Surrogate-model predictions for real and hypothetical materials (not simulated directly)

[an ML model of the study of a defect (r2SCAN+rVV10, against HSE06's band edges, with one trapped carrier's self-interaction removed)] ordered Cd₀.₅Zn₀.₅Te₀.₂₅Se₀.₇₅ (C2, #5), Cu_Zn (remark: further charges may be stable): defect's formation energy in mid-gap, under the growth that favours it = 0.39 eV
[an ML model of the study of a defect (r2SCAN, against HSE06's band edges)] ordered Sn₀.₅Ge₀.₅O₂ (Cmmm, #65), Hᵢ (remark: further charges may be stable): defect's formation energy in mid-gap, under the growth that favours it = -0.34 eV
[ML-r2SCAN+rVV10 with HSE06 band edges] Sr₃AlAs₃ (Cmce, #64), V_As, in the growth that favours it most (remark: further charges may be stable): formation energy with Fermi level in mid gap = 1.03 eV
[ML-r2SCAN+rVV10 with HSE06 band edges] As₂Te₂S (R-3m, #166), Se_As, in the growth that favours it most (remark: further charges may be stable): formation energy with Fermi level in mid gap = 0.84 eV